Estimated by a model fitted to DFT

monoclinic Bi2In4S9 (001) covered by cubic Rh (111) was studied in ML-r²SCAN+rVV10 (remark: this method failed a lab check: work of separation), where its separation work equals 2.05 J m-2.

tetragonal HgI2 (001) covered by orthorhombic PtSi (011) was studied in ML-r²SCAN+rVV10 (remark: this method failed a lab check: work of separation), where its separation work equals 0.67 J m-2.

Within ML-r²SCAN+rVV10, tetragonal Mo5Si3 (110) covered by hexagonal NbSi2 (0001) is found to have a separation work of 4.3 J m-2.

Within ML-r²SCAN+rVV10, Pm-3n Mo3Si(100) on P6/mmm YCo5(10-10) is found to have a separation work of 4.79 J m-2.

I4/mmm In(001) on Cmcm TiSi2(021) was studied in ML-r²SCAN+rVV10, where its separation work equals 1.4 J m-2.

Pm-3m AuZn(100) on Pm-3m LaPb3(100) was studied in ML-r²SCAN+rVV10, where its separation work equals 2.01 J m-2.

Within ML-r²SCAN+rVV10, P4/mmm MnIr(112) on R-3c InF3(01-12) (remark: this method failed a lab check: work of separation) is found to have a separation work of 1.39 J m-2.

Within ML-r²SCAN+rVV10, cubic PdAs2 (111) covered by cubic Pd (111) is found to have a separation work of 3.38 J m-2.

the Nb (110)–Ti-terminated Ti5Si3 (10−11) interface was studied in ML-r²SCAN+rVV10 (remark: this method has passed no lab check, and failed one on pairs that react), where its ideal work of separation (W_sep) equals 4 J m-2.

Within ML-r²SCAN+rVV10, tetragonal CuAu (001) covered by cubic Cu3Au (111) is found to have a separation work of 3.15 J m-2.

rhombohedral CdCN2 (01-12) covered by rhombohedral PtTe (0001) was studied in ML-r²SCAN+rVV10 (remark: this method failed a lab check: work of separation), where its separation work equals 0.45 J m-2.

Within ML-r²SCAN+rVV10, orthorhombic OsP2 (001) covered by cubic Al (111) (remark: this method failed a lab check: work of separation) is found to have a separation work of 2.9 J m-2.

hexagonal Co (10-10) covered by tetragonal Nb4N5 (100) was studied in ML-r²SCAN+rVV10, where its separation work equals 2.49 J m-2.

Within ML-r²SCAN+rVV10, cubic Si (100) covered by cubic PrN (100) is found to have a separation work of 2.67 J m-2.

Within ML-r²SCAN+rVV10, tetragonal Zr3GeO8 (001) covered by tetragonal Bi2MgO6 (100) is found to have a separation work of 1.24 J m-2.

Within ML-r²SCAN+rVV10, monoclinic Zn3Mo2O9 (001) covered by hexagonal YSi2 (11-20) (remark: this method failed a lab check: work of separation) is found to have a separation work of 1.04 J m-2.